Estimates, from a fitted model

Columns: ML-estimated band gap energy [eV]; ML-estimated linear thermal expansion coefficient [ppm/°C]; ML-estimated high-frequency dielectric constant; ML-estimated thermal conductivity κ [W/(m K)]
FLi6PS5 | 3.86 23.3 3.62 1.66
TmSb1.94Bi0.06S4 | 1.28 13.7 9.6 0.88
Br21Cr2Cs7Pt2 | 1.57 38.6 3.80 0.455
NaSb(SO4)2 | 4.60 20.7 2.97 1.59
CdCl6Cu2P2 | 2.53 20.2 4.11 0.73
NaAlPdSeO6 | 2.36 13.4 3.39 3.77
Zn0.8749Cu0.0141Mn0.0761S | 3.26 7.3 5.4 5.1
Ag4Cl10Co3 | 3.18 21.1 3.67 0.77
Ba2Sb2Se5 | 1.34 15.7 9.8 0.66
ScPbClO2 | 3.66 10.7 4.43 2.26
FHHg | 3.48 29.0 3.92 6.5
Cs4Se7Y2Zn2 | 2.73 21.3 4.52 0.79
Ba2As1.71Sb0.29S5 | 2.06 17.1 5.6 0.69
BeIn8Te13 | 1.10 10.9 8.6 0.96
Nb0.08V1.92O3 | 0.48 13.2 7.2 5.5
As3Ge3Ru | 0.90 9.8 18.4 3.63
PbK0.9Cs0.1TeCl | 1.49 27.5 6.3 0.53
K2Ga2.3In0.7AgSe6 | 1.98 18.1 5.2 0.53
SiAgBiS4 | 1.72 12.0 8.3 0.56
BaTe3Zr | 0.35 16.6 11.3 0.53
Cd2BiVO5.7S0.3 | 2.66 9.7 4.63 1.05
AlCsS6Si2 | 3.98 16.3 4.09 1.17
BaK2SnTe4 (No. 23) | 1.60 28.9 5.7 0.69
Ga0.16TePb0.84 | 0.41 20.4 24.0 0.97
FeIrO5P | 2.28 6.4 4.04 4.27
LiMnSe7Si2Tb | 2.02 11.3 6.5 0.95
La0.75Gd0.25SmFe2O6 | 2.05 10.0 5.4 3.42
Ga1.98Al0.02NiO4 | 3.87 8.4 3.73 5.7
Mg5Se4Te0.69S0.31 | 3.58 8.8 4.62 2.43
Mn2Mo3O12Tl2 | 2.54 15.5 3.94 1.55
Ag2Se3Ti | 0.65 14.1 12.5 0.353
K4Mg6O25Yb6Zr4 | 3.87 9.7 3.50 3.50